Estimates, from a fitted model

For each compound: ML-estimated band gap [electron-volts]; ML-estimated highest phonon frequency [cm-1]; ML-estimated bulk modulus [GPa]
Ba3Gd1.6Al0.4P4S16: 3.5, 597, 34.5
CdTe0.05Se0.95: 1.7, 190, 52
Ga2GeO3: 2.6, 755, 92
Ge3NiRb2Se8: 1.6, 327, 20.7
HfNa2O6Te: 3.6, 838, 140
BaTm6Ge5.6Si1.4O24 (P21/m): 5.4, 969, 131
NaInS1.72Se0.28: 2.8, 302, 44.6
BFeMnNdO5: 2.3, 1195, 135